Surrogate-model predictions

With surrogate r2SCAN+rVV10, we obtain for monoclinic Ga2O3(100)/trigonal BaZnO2(10-12) a work of separation of 1 J/m2.
With surrogate r2SCAN+rVV10, we obtain for α-Al(110)/tetragonal Cu2S(102) (remark: this method failed a lab check: work of separation) a work of separation of 1.5 J/m2.
Calculations on orthorhombic ZrTe5(010)/rhombohedral Ba2NF(0001) with surrogate r2SCAN+rVV10 (remark: this method failed a lab check: work of separation) yield a work of separation of 0.5 J/m2.
Calculations on hexagonal V2AlC(0001)/trigonal CaZn2As2(0001) with surrogate r2SCAN+rVV10 (remark: this method failed a lab check: work of separation) yield a work of separation of 2.7 J/m2.
Calculations on a Pt3Sn(111) coating on ScB2(10−11) (aluminium diboride type) with surrogate r2SCAN+rVV10 (remark: this method has passed no lab check, and failed one on pairs that react) yield a work of separation of 3.2 J/m2.
Calculations on face-centered cubic Pt(110)/orthorhombic Ca2SnO4(101) with surrogate r2SCAN+rVV10 (remark: this method failed a lab check: work of separation) yield a work of separation of 1.7 J/m2.
With surrogate r2SCAN+rVV10, we obtain for tetragonal Mn2Au(001)/CsCl-type YbPd(111) a work of separation of 2.7 J/m2.
With surrogate r2SCAN+rVV10, we obtain for tetragonal TiAlN2(001) [rock salt (100)]/wurtzite-kesterite Ag2ZnSiS4(010) (remark: this method failed a lab check: work of separation) a work of separation of 1.1 J/m2.
With surrogate r2SCAN+rVV10, we obtain for a Nb(110) coating on Sb2O3(100) (valentinite type) (remark: this method failed a lab check: a work of adhesion's change between two substrates) a work of separation of 0.8 J/m2.
With surrogate r2SCAN+rVV10, we obtain for orthorhombic Ba2In2O5(100)/tetragonal Ba2ZrO4(001) a work of separation of 1.3 J/m2.
Calculations on cubic TiN(100)/orthorhombic Nb2C(201) with surrogate r2SCAN+rVV10 yield a work of separation of 3.4 J/m2.
With surrogate r2SCAN+rVV10, we obtain for cubic Ir(110)/hexagonal TaB2(0001) a work of separation of 6.6 J/m2.
Calculations on Pm-3m ZrRu(100) on Fm-3m NaBr(100) with surrogate r2SCAN+rVV10 (remark: this method failed a lab check: work of separation) yield a work of separation of 0.8 J/m2.
With surrogate r2SCAN+rVV10, we obtain for cubic Cs2PbCl6(110)/monoclinic Cu2GeS3(010) a work of separation of 0.4 J/m2.
Calculations on rhombohedral Sb(0001)/cubic TaC(100) with surrogate r2SCAN+rVV10 yield a work of separation of 0.8 J/m2.
With surrogate r2SCAN+rVV10, we obtain for Fm-3m Co2MnGe(100) on Cmmm BiTi8O7(010) a work of separation of 2.9 J/m2.